Machine-learning estimates, not calculations

Within ML-r2SCAN, Ti interstitial carrying total charge 0 in rock-salt MgO is found to have a migration energy of 0.67 eV.
Within estimated HSE06, a complex of substitutional Sc on the C sublattice and a H interstitial in 4H-SiC is found to have a binding energy in the neutral charge state of 2.71 eV.